A fitted model's guesses (not simulated directly):

[ML-r2SCAN meta-GGA] trigonal thallium mercury zinc fluoride Tl₃HgZn₂F₉ (space group P-3m1, #164), fluorine–thallium anti-site defect pair, charge: 0: formation energy of a pair of neighbouring anti-site defects = 3.1 eV
[ML-r2SCAN meta-GGA] tetragonal intermetallic CoAg (space group P4/mmm, #123), silver–cobalt anti-site defect pair, charge: 0: formation energy of a pair of neighbouring anti-site defects = 0.0 eV